Surrogate-model predictions

## monoclinic HfO2, tungsten on the hafnium site next to tungsten substituting for hafnium
surrogate HSE06 results
pair binding energy (W_Hf(-1) + W_Hf(-1) → W_Hf–W_Hf(-2)): 0.15 eV